Formula, Functional, Interfacial energy per unit area (γ_int) [J m⁻²]
PdTe/Ge(110) contact, ML-r2SCAN meta-GGA, 0.46